crystalline Ru3TaN4 on top of SiO2 | ML-r2SCAN meta-GGA (remark: a learned potential made the glass; this method failed a lab check) | Φm,eff 4.2 eV
rhombohedral Tc4Nb3Ta (R-3m) | ML-r2SCAN meta-GGA | E_form -0.4 eV atom⁻¹
amorphous Ga75Zn25 oxide | ML-r2SCAN meta-GGA (remark: a learned potential made the glass) | static dielectric constant ε0 12
rhombohedral In4Si (R-3m) | ML-r2SCAN meta-GGA (remark: without LO-TO splitting) | highest phonon wavenumber at q = 0 (without LO–TO splitting) 238 cm^-1
orthorhombic AuYBaTe2Se (Cmcm), (001) surface plane, from the bulk band edges | ML-HSE06 hybrid DFT | ionization energy 4.6 eV
orthorhombic Ti2CdO5 (Cmcm) | ML-r2SCAN meta-GGA (remark: without LO-TO splitting) | highest phonon wavenumber at q = 0 (without LO–TO splitting) 829 cm^-1
Li(111) grown on Ni3N(10-11) | ML-r²SCAN+rVV10 (remark: this method failed a lab check) | work of separation 2.9 J/m^2
HfTiZn2Y (Amm2) | ML-r2SCAN meta-GGA | bare plasma frequency ωpl 2.3 eV